Estimates from a network trained on simulations for known or invented materials (not simulated directly).

Calculations on Hf2GePtSe3 (#189) with ML-HSE06+D3 yield an estimated energy gap of 0.0 eV.

With ML-HSE06, we obtain for Sr5Ca10PdO16 (P4/mmm) an estimated energy gap of 2.7 eV.

Calculations on Cu3Co3O8 (copper cobalt oxide) (#166) with ML-HSE06 yield an estimated energy gap of 0.0 eV.

Calculations on ordered Hf0.25Zr0.75Ag4S4 (#156) with ML-HSE06 yield an estimated energy gap of 2.0 eV.

Calculations on CuGa2RhS5 (copper gallium rhodium sulfide) (#1) with ML-HSE06 yield an estimated energy gap of 1.9 eV.

Calculations on Cs2K4Be2O5 (cesium potassium beryllium oxide) (#199) with ML-DD-RSH-CAM with spin-orbit coupling yield an estimated energy gap of 6.3 eV.

Calculations on Ba8Sm15RhO32 (barium samarium rhodium oxide) (#166) with ML-HSE06 (remark: 4f levels left out) yield an estimated energy gap of 3.8 eV.

Calculations on ordered Ba0.875Sr0.125EuTe2 (#79) with ML-HSE06 yield an estimated energy gap of 1.5 eV.

Calculations on TlGaCl6 (P-1) with an ML model of an optimally tuned hybrid with spin-orbit coupling yield an estimated energy gap of 4.0 eV.

Calculations on Li2ZnSnRh2Se3S4 (#12) with ML-HSE06+D3 yield an estimated energy gap of 1.8 eV.

Calculations on Sr2MgHf6O6N6 (R-3) with ML-HSE06 yield an estimated energy gap of 3.6 eV.

With ML-HSE06, we obtain for Sr2InS4 (P21/m) an estimated energy gap of 0.0 eV.

With ML-HSE06+D3, we obtain for Be4Zn9Cd3Te16 (P21) an estimated energy gap of 2.5 eV.

With ML-HSE06, we obtain for ordered FeSb0.5As0.5 (#59) an estimated energy gap of 0.0 eV.

Calculations on C5H4O2Bi2 (#4) with ML-HSE06 yield an estimated energy gap of 2.8 eV.

With ML-HSE06, we obtain for K3La2YSe6 (potassium lanthanum yttrium selenide) (#12) an estimated energy gap of 3.0 eV.